Formula	Symmetry	Functional	Hydrostatic bulk modulus [GPa]
C22H22O4	P-1, #2	ML-r2SCAN+rVV10	10
Ag5 Pd1 Sr6	Cmmm, #65	ML-r2SCAN	33
Bi2 O24 P6 Ta3	P1, #1	ML-r2SCAN+U	56
Bi1 Mg1 Zr6	Pm-3, #200	ML-r2SCAN	88
C2H8N4O6Mg	P-1	ML-r2SCAN+rVV10	24
CuNb2O6	Immm	ML-r2SCAN	198
Pd5 Si1	C2/m, #12	ML-r2SCAN	173
Nb1 O5 Sc1 Si1	Cmcm, #63	ML-r2SCAN+U	184
F11 Si2 Y1	Ibam, #72	ML-r2SCAN	64
Bi2 I1 O4 Yb1	P4/mmm, #123	ML-r2SCAN	70
Gd3Pd2	C2/m	ML-r2SCAN	66
Ca2 Co1 Mg2	P4/mmm, #123	ML-r2SCAN	33
Cu1 La2 Sc4 Zn1	R-3m, #166	ML-r2SCAN	50
Cd1 O6 S1 Se1	P4_2nm, #102	ML-r2SCAN	52
Ca1 Cd1 P2 Sr1	Cmc2_1, #36	ML-r2SCAN+rVV10	50
Ra2AlGaN	P21/m	ML-r2SCAN+rVV10	32
MgGe2Bi2	P1	ML-r2SCAN+rVV10	34
Ba3 Ga1 O1	Pm-3m, #221	ML-r2SCAN	37
O1 Si6	R-3, #148	ML-r2SCAN	88
I6 In1 O18 Rb3	P-1, #2	ML-r2SCAN	28
Cs4BaV2S8	Ibam	ML-r2SCAN+rVV10	21
Sb3 Si1 Ti4	P6_3/mmc, #194	ML-r2SCAN	105
Na3La2YSe6	C2/m	ML-r2SCAN+rVV10	40
Sc3Pd4In	R-3m	ML-r2SCAN	125
Cr2 Ga1 In1 Ni2 S2	P-4m2, #115	ML-r2SCAN	78
Mo1 O3 Tl2	C2/m, #12	ML-r2SCAN+rVV10	44
HfMn3Si2S6O24	P-3m1	ML-r2SCAN+U	80
Ga2 Mo1 O6 Ti1	P-1, #2	ML-r2SCAN+U	172
silicon sesquioxide (Si2O3)	C2/c, #15	ML-r2SCAN	41
Sc3 Ti4	Immm, #71	ML-r2SCAN	71
Ce1 F8 K2 Sr1	I-4m2, #119	ML-r2SCAN	54
Ca4GeN4	P21/c	ML-r2SCAN	92